Output of a DFT surrogate for known or invented materials (not calculations).

formula, space group, functional, result
MgFeV(Br2O7)2, P1, ML-r2SCAN+U, d ln M/d ln V -0.02
Pd6Ag3Te, P2_1/m, ML-r²SCAN, lowest-energy plasmon 15.7 eV
AuLaAs2O7, C2, ML-r2SCAN + SOC, conduction-band spin splitting 0.2 meV
Re12SnO2, P31m, ML-r2SCAN+rVV10, cohesive energy (E_coh) 7.24 eV per atom
La4Lu3Ge3Rh5Au2, R-3m, ML-r²SCAN, reflectance at 550 nm 49.9 %
MgTiSiO5, Cc, ML-r2SCAN shifted to the HSE06 gap, theoretical maximum power conversion efficiency of a 0.5 μm thick solar cell from direct absorption 0.0 %
"P63/m Nb3S4(10-10) on Fd-3m YNi2(100), fit 4", -, ML-r2SCAN+rVV10, interfacial contact potential 0.56 eV
Y2FeCo17Ni, P2_1/m, ML-r²SCAN, centroid of the phonon DOS 189 cm^-1